Estimated by a model fitted to DFT

[ML-estimated HSE06] monoclinic hafnium oxide in #14, nitrogen–phosphorus complex (NO–PO): pairing energy (positive means attraction) for (N_O–P_O)²⁻ from N_O⁻ + P_O⁻ = -0.17 eV